## Li2S (110)/Rb2S (110)
ML-r2SCAN+rVV10 results
remark: this method failed a lab check
work of separation: 0.6 J/m2

## SnVO4(OH) (space group Pnma), (210) surface
ML-r2SCAN+U+rVV10 results
valence band maximum below the vacuum level: 7.8 eV

## NbMg on top of amorphous Al2O3
ML-r2SCAN results
remark: a learned potential made the glass
unrelaxed work of adhesion: 1.7 J/m2

## CsLa6Ge2Au5 (space group P4_2/mmc)
ML-r2SCAN results
formation energy from the elements: -0.8 eV/atom

## SrWO4 (space group P2_1/c)
ML-r2SCAN+U results
mh: 6 mₑ

## non-crystalline Zn0.69Ga0.23Zr0.08O1.195
ML-r2SCAN results
remark: a learned potential made the glass
static relative permittivity: 13

## Bi2TeF4 (space group R-3m)
ML-r2SCAN results
mh: 1.0 mₑ

## Pt (100)/cubic GeTe (100) Schottky contact
ML-r2SCAN+rVV10 with HSE06 band edges results
remark: this method failed a lab check
n-type Schottky barrier height: 0.4 eV

## Ta (110)–Ga2O3 (100) (β-gallia type) interface
ML-r2SCAN+rVV10 results
remark: this method failed a lab check
work of separation: 2.0 J/m2

## amorphous Si66Y26Al8 oxide
ML-r2SCAN+rVV10 results
remark: a learned potential made the glass
elastic modulus (E): 80 GPa

## non-crystalline Bi0.73Al0.15Nb0.12O1.62
ML-r2SCAN+rVV10 results
remark: a learned potential made the glass
density: 7.5 g/cm3

## Fe3Co2Au3 (space group P4_1)
ML-r2SCAN results
estimated E_gap: 0.0 eV

## non-crystalline Sn0.15Sb0.08Te0.77
ML-r2SCAN results
remark: a learned potential made the glass
static relative permittivity: 42

## LiMn2RhZn2 (space group P4/mmm)
ML-r2SCAN results
compression modulus: 92 GPa

## WMgS4 (space group P-3m1)
ML-r2SCAN+rVV10 results
mh: 1.0 mₑ

## ZnAl3 (space group R-3m), (0001) surface
ML-r2SCAN results
work function Φ: 4.2 eV

## LuY7O12 (space group I212121)
ML-r2SCAN results
CBM effective mass: 0.6 mₑ

## LaMgAu4Zn2 (space group R-3m)
ML-r2SCAN results
compression modulus: 90 GPa

## SrYBO4 (10-5) (space group P2_1/m), from the bulk band edges
ML-HSE06 results
valence band maximum below the vacuum level: 6.1 eV

## ZnAs2 (101) (space group P4_12_12), from the bulk band edges
ML-HSE06 results
valence band maximum below the vacuum level: 5.4 eV

## a-Mo0.51Ti0.35Zr0.14
ML-r2SCAN results
remark: a learned potential made the glass
density: 7.5 g/cm3

## Sc12Co6Pt (space group Im-3)
ML-r2SCAN results
rigidity modulus: 32 GPa

## Ti4Ni2O (space group R3m)
ML-r2SCAN results
bulk resistivity at room temperature: 178 uOhm cm

## WO3 (001)/wurtzite-derived CdGeN2 (010) heterojunction
ML-r2SCAN+rVV10 with HSE06 band edges results
valence band lineup (WO3 measured from CdGeN2): -1.6 eV

## LiFeGeO4 (space group R3)
ML-r2SCAN+U and HSE06 results
ion-clamped dielectric constant: 3.1

## RbTl3Cu4Ge4Pb4O16 (space group P1)
ML-r2SCAN+U results
rigidity modulus: 13 GPa

## Ba(SH)I (space group I-43m)
ML-r2SCAN results
ion-clamped dielectric constant (r²SCAN): 3.5

## non-crystalline Ga0.07Si0.25S0.68
ML-HSE06 results
remark: a learned potential made the glass
estimated bandgap energy with band tails omitted: 3.4 eV

## PdAl3B4 (space group P-3m1)
ML-r2SCAN results
rigidity modulus: 77 GPa

## Fe2TiO5 (space group P3), O migration by the vacancy mechanism, charge: -2, path: the easiest
ML-r2SCAN on a learned potential's paths results
migration energy barrier: 0.9 eV

## YZrO2(O2) (space group Cm)
ML-r2SCAN results
r2SCAN-BTE orientationally averaged lattice thermal conductivity at 300 K in the isotopically pure limit: 9 W/(m K)

## non-crystalline silicon calcium boron oxynitride (Ca/(Si+Ca+B) = 0.21, B/(Si+Ca+B) = 0.09, N/(N+O) = 0.56)
ML-r2SCAN+rVV10 results
remark: a learned potential made the glass
ΔE_form: -1.9 eV/atom